GaTi4Te8 [F-43m]
functional: ML-r²SCAN+rVV10
remark: probably metallic, and in good metals electrons carry most of the heat
minimum lattice thermal conductivity: 0.466 W/(m K)

V2CuTe19Pd7 [R-3m]
functional: ML-r²SCAN+rVV10
remark: probably metallic, and in good metals electrons carry most of the heat
minimum lattice thermal conductivity: 0.421 W/(m K)